Properties predicted by machine learning for known or invented materials

Within ML-r²SCAN+rVV10, Im-3m Li(100) on Fm-3m SrTe(100), fit 2 (remark: this method failed a lab check) is found to have a W_sep of 0.46 J/m2. InF3 (space group Pm-3m) was studied in ML-DFT (r2SCAN), where its hole mass equals 2.58 m_0. Within ML-r²SCAN+rVV10, AlZn2BeTe4 (space group P1) is found to have a mean κ_lat at room temperature with no phonon–isotope scattering (r2SCAN phonon BTE) of 11.6 W m⁻¹ K⁻¹. P63/mmc Ta4AlC3 (0001) on a Pbam Bi2Al4O9 (001) substrate, coincidence cell 2 was studied in ML-r²SCAN+rVV10 with HSE06 band edges (remark: this method failed a lab check), where its electron injection barrier equals 1.83 eV.